Approximate values from a learned model for possibly hypothetical materials (not calculations)

## tetragonal SrNbAs6 [P4/mmm, #123]
ML-r2SCAN meta-GGA results
remark: probably metallic, and in good metals electrons carry most of the heat
minimum lattice thermal conductivity: 0.61 W/(m K)

## rhombohedral Ag2TiCl6 [R-3, #148]
ML-r2SCAN with spin–orbit coupling results
conduction spin splitting: 0 meV